Estimated by a model fitted to DFT

Formula, Method, Remark, Result
AgGaSe₂ (101) [I-42d]/ZnIn₂Te₄ (100) [I-4] junction, ML-estimated r2SCAN+rVV10, -, ideal work of separation (W_sep) 0.48 J/m^2
Ni(001) on OsB2(210) (ruthenium diboride structure), ML-estimated r2SCAN+rVV10, "this method has passed no lab check, and failed one on pairs that react", separation work 3.91 J/m^2
MgB₂ (10-11) [P6/mmm]/BeO (11-20) [P6₃mc] junction, ML-estimated r2SCAN+rVV10, this method failed a lab check: work of separation, ideal work of separation (W_sep) 0.64 J/m^2
Y₂BiO₂ (001) [I4/mmm]/CoSn₂ (110) [I4/mcm] junction, ML-estimated r2SCAN+rVV10, -, ideal work of separation (W_sep) 2.21 J/m^2
Na₃OCl (110) [Pm-3m]/Gd₂Sn₂O₇ (110) [Fd-3m] junction, ML-estimated r2SCAN+rVV10, -, ideal work of separation (W_sep) 1.17 J/m^2
Sc₃InN (100) [Pm-3m]/Cr₃Si (100) [Pm-3n] junction, ML-estimated r2SCAN+rVV10, -, ideal work of separation (W_sep) 4.22 J/m^2
Pm-3m SrMg(100) on Pm-3m LaB6(111), ML-estimated r2SCAN+rVV10, -, ideal work of separation (W_sep) 1.41 J/m^2
Os (10-10) [P6₃/mmc]/Ba₄Sb₂O (001) [I4/mmm] junction, ML-estimated r2SCAN+rVV10, this method failed a lab check: work of separation, ideal work of separation (W_sep) 1.62 J/m^2